Rough figures, taken from calculations and perturbed at random

Q: What does approximate HSE06 give for a single La atom replacing Hf adjacent to Sr on the Hf sublattice in monoclinic HfO2 (remark: the host may rearrange around La_Hf–Sr_Hf(0); the host may rearrange around Sr_Hf(0))?
A: The stabilization energy of the pair in La_Hf(0) + Sr_Hf(0) → La_Hf–Sr_Hf(0) is 0.19 eV.

Q: What does approximate HSE06 give for an extra, interstitial oxygen atom beside fluorine in place of one oxygen atom in α-Al2O3 (remark: the host may rearrange around F_O–O_i(+2); the host may rearrange around O_i(+2))?
A: The equilibrium binding energy at the valence band's top is -0.15 eV.

Q: What does approximate HSE06 give for magnesium in place of one aluminum atom next to zirconium substituting for aluminum in w-AlN?
A: The neutral complex dissociation energy is 4.11 eV.

Task: estimate the approximate HSE06 result for Ca on Ga's site next to Sc on Ga's site in wurtzite GaN.
Answer: binding energy (positive if they attract) (Ca_Ga(-1) + Sc_Ga(0) → Ca_Ga–Sc_Ga(-1)) 0.25 eV

Q: What does approximate HSE06 give for Ta substituting for Hf next to an Y_Zr substitution in HfZrO4 (Pc) (an ordered alloy)?
A: The binding energy associated with Ta_Hf(+1) + Y_Zr(-1) → Ta_Hf–Y_Zr(0) is 0.67 eV.

Task: estimate the approximate HSE06 result for the nearest-neighbour pair of Zr on the Si sublattice and substitutional B on the Si site in α-quartz SiO2 (remark: the host may rearrange around B_Si–Zr_Si(+1)).
Answer: pair binding energy (B_Si(+1) + Zr_Si(0) → B_Si–Zr_Si(+1)) 0.43 eV

Task: estimate the approximate HSE06 result for a nearest-neighbor pair of a C atom at an interstitial site and a C atom at an interstitial site in diamond cubic Si (Fd-3m).
Answer: fixed-charge binding energy (q = 0) 2.74 eV

Task: estimate the approximate HSE06 result for a nearest-neighbor pair of a Ti atom occupying a Zr site and C on the O site in monoclinic ZrO2.
Answer: fixed-charge binding energy for C_O(+2) + Ti_Zr(0) → C_O–Ti_Zr(+2) 1.54 eV

Task: estimate the approximate HSE06 result for a Ge_Si substitution paired with O at a C site in 4H-SiC.
Answer: binding energy in the neutral charge state 0.88 eV

Q: What does approximate HSE06 give for the O_P-O_P pair in ZB InP?
A: The neutral binding energy is 1.07 eV.